| Compound | Space group | Case | Functional | Remark | Result |
|---|---|---|---|---|---|
| V2TeSe3 | P-6m2 | (10-10) surface | ML-r2SCAN+rVV10 | - | work function 5.24 eV |
| amorphous Zr0.46Si0.39Ca0.15O1.345N0.336 | - | - | ML-r2SCAN+rVV10 | a learned potential made the glass | Young's modulus 111 GPa |
| Al4 As4 Cd1 Se1 | R3m | neutral selenium vacancy (V_Se), Se-rich | ML-DFT (r2SCAN) | - | formation energy 2.52 eV |
| B2 S3 | Ama2 | - | ML-r2SCAN and r2SCAN+rVV10 | - | electronic permittivity 5.49 |
| amorphous In41Te38Si11Al10 oxide | - | - | ML-r2SCAN+rVV10 | a learned potential made the glass | formation energy -1.85 eV/atom |
| Al1 O6 P2 Ti1 | R3 | - | ML-r2SCAN+U | - | estimated band gap 1.99 eV |
| Zr4V2Ga3Fe9 | P4/mmm | - | ML-DFT (r2SCAN) | - | bulk modulus 119 GPa |
| Ni alloyed with B (T = 500 K) | - | - | ML-DFT (r2SCAN) | - | free energy of segregation to grain boundaries -1.63 eV |
| O16 Pb4 Pt1 Ru2 Ti3 | I4mm | - | ML-DFT (r2SCAN) | - | formation energy -1.88 eV per atom |
| amorphous (ZrO2)0.49(TeO2)0.45(SiO2)0.06 | - | - | ML-r2SCAN with HSE06's shift | a learned potential made the glass; this method failed a lab check | estimated Tauc gap 3.96 eV |
| B1 C1 Zr2 | C2/m | - | ML-r2SCAN+rVV10 | - | bulk modulus 183 GPa |
| Fm-3m RbCl(100) on I-42d AgGaSe2(101) | - | - | ML-r2SCAN+rVV10 with HSE06 band edges | - | valence offset (film less substrate) -2.09 eV |
| amorphous Ni22B78 (2.101 g/cc) | - | - | ML-r2SCAN+rVV10 | a learned potential made the glass | Young's modulus 215 GPa |
| Y5Co2Sn | I4/mcm | - | ML-DFT (r2SCAN) | - | bulk modulus 57 GPa |
| (001) As2 O8 Si1 Sr1 surface | C2/m | - | ML-DFT (r2SCAN) | - | surface energy 0.82 J/m² |
| Hf2 Pd2 Zr1 | P4/mbm | - | ML-DFT (r2SCAN) | - | estimated band gap 0.00 eV |
| HfRh3 in contact with CdZnTe2 (001) | - | - | ML-r2SCAN with HSE06 band edges | this method failed a lab check | electron barrier 0.78 eV |
| (211) Co1 Mn1 surface | Pm-3m | - | ML-DFT (r2SCAN) | - | surface energy 2.53 J/m² |
| topaz-type Al2GeO4F2 | - | sulfur atom occupying a fluorine lattice site (S_F) | ML-hybrid DFT (HSE06) | further charges may be stable | transition level above valence band (+1/0) 2.44 eV |
| Hf1 Ru6 Sc4 Y4 | I4cm | - | ML-DFT (r2SCAN) | - | bulk modulus 96 GPa |
| InAs–In0.125Al0.1875Ga0.6875As0.125Sb0.875 heterointerface grown on InAs(001) | - | - | ML-HSE06 with spin–orbit coupling | this method failed a lab check | hole barrier from the first layer into the second -0.49 eV |
| SrZnOS | P63mc | (11-20) surface | ML-DFT (r2SCAN) | - | surface energy 0.71 J/m² |
| Cu3Sr on SiO2 | - | - | ML-DFT (r2SCAN) | a learned potential made the glass | unrelaxed work of separation 1.90 J/m² |
| amorphous (HfO2)0.537(MgO)0.32(Al2O3)0.143 | - | - | ML-r2SCAN+rVV10 | a learned potential made the glass | formation energy -3.43 eV/atom |